Within ML-r²SCAN, Ni₃AgGa₄ (No. 146) is found to have a reflectance at 550 nm of 56.8 %. Within ML-r²SCAN, La5Al2 (C2/c) is found to have a density ρ of 5.50 g/cm3. Within ML-r²SCAN, GaRhCu (Cmcm) is found to have a 44 component of the elastic stiffness tensor in Voigt notation of 74.7 GPa. CoAl(110) on V-ended SrVO3(001) (cubic perovskite structure) was studied in ML-r2SCAN+rVV10, where its equilibrium interfacial distance d0 equals 1.81 angstrom. Within ML-r2SCAN+rVV10, Ga₂SnAl (No. 122) is found to have a color coordinate L* of 82.3. Within ML-r²SCAN, a Rb₃P₅O₉(11-20) slab (No. 157) (from the bulk band edges) is found to have an E_vac − E_CBM of 1.08 eV. Co(0001) in contact with W₅Si₃(101) was studied in ML-r2SCAN+rVV10 (remark: this method failed a lab check), where its work of adhesion Wad (at most 2γ_metal) equals 4.29 J/m^2. Sr₃CaF₈ (No. 139) was studied in ML-r²SCAN, where its average LO phonon energy equals 50.4 meV. Sr₂SnTiO₆ (No. 55) was studied in ML-r²SCAN, where its cohesive energy equals 5.85 eV atom⁻¹. Within ML-r²SCAN, Sc4ZnInRh2 (I222) is found to have a Debye velocity of 2.74 km/s. Within ML-r²SCAN, Hf₂Zr₃Zn₂ (No. 160) is found to have a hyperbolic window width of 0.000 eV. RbCuInCl₆ (No. 6) was studied in ML-r2SCAN+rVV10, where its effective hole mass along the crystallographic c axis equals 14.3 m_0. MnN₂F₄ (No. 12) was studied in ML-r2SCAN+U and HSE06, where its electronic polarizability αe equals 7.0 Å³ per formula unit. Within ML-r²SCAN, Ti9Ni4Ge (I4/mcm) is found to have a reflectance at 633 nm of 54.8 %. Within ML-r2SCAN + SOC, K5SiAs3 (Pnma) is found to have a valence-band linear Rashba/Dresselhaus spin-splitting coefficient of 0.0000 eV Å. A neutral vacancy on the carbon sublattice (VC) in C₃Bi (No. 223) (C-rich) was studied in ML-r²SCAN, where its change in net magnetisation equals 0.01 μ_B.